Surrogate-model predictions

P21/c CaTiSiO5(100) on R-3m Bi2Se3(0001) by ML-estimated r2SCAN+rVV10 => work of separation 0.3 J/m²
Fm-3m Pt(100) on Pm-3m K3OI(100) by ML-estimated r2SCAN+rVV10 (remark: this method failed a lab check: work of separation) => work of separation 1.6 J/m²
nickel monosilicide (011) on top of titanium aluminide (110) by ML-estimated r2SCAN+rVV10 => work of separation 3.1 J/m²
terbium arsenide (100) on top of CuAu (110) by ML-estimated r2SCAN+rVV10 => work of separation 1.7 J/m²
Na(110) on AlPO4(10−12) (berlinite structure) by ML-estimated r2SCAN+rVV10 (remark: this method failed a lab check: a work of adhesion's change between two substrates) => work of separation 0.9 J/m²
ScRh3 (110) on top of indium (110) by ML-estimated r2SCAN+rVV10 => work of separation 3.3 J/m²
diyttrium carbide (0001) on top of cubic cadmium selenide (110) by ML-estimated r2SCAN+rVV10 (remark: this method failed a lab check: work of separation) => work of separation 2 J/m²
TmIn3 (100) on top of Ba4As2O (001) by ML-estimated r2SCAN+rVV10 (remark: this method failed a lab check: work of separation) => work of separation 1 J/m²
Ta2Ni (110) on top of Bi4Se3 (0001) by ML-estimated r2SCAN+rVV10 => work of separation 2.8 J/m²
Fm-3m Pb(100) on P63mc AlN(10-10) by ML-estimated r2SCAN+rVV10 (remark: this method failed a lab check: work of separation) => work of separation 1 J/m²
Cu3Au (111) on top of platinum (111) by ML-estimated r2SCAN+rVV10 => work of separation 3.5 J/m²
Sr3GeO (100) on top of silica (100) [P41212] by ML-estimated r2SCAN+rVV10 => work of separation 3.2 J/m²
P-31m Ta2N(10-10) on P21/m TaSe3(001) by ML-estimated r2SCAN+rVV10 => work of separation 2.1 J/m²
NbPd3 (101) on top of germanium difluoride (011) by ML-estimated r2SCAN+rVV10 (remark: this method failed a lab check: work of separation) => work of separation 2.7 J/m²
Im-3m K(100) on R-3m CaGa2As2(10-14) by ML-estimated r2SCAN+rVV10 (remark: this method failed a lab check: work of separation) => work of separation 0.6 J/m²
P-6m2 MoP(10-10) on P63mc BeO(11-20) by ML-estimated r2SCAN+rVV10 (remark: this method failed a lab check: work of separation) => work of separation 0.5 J/m²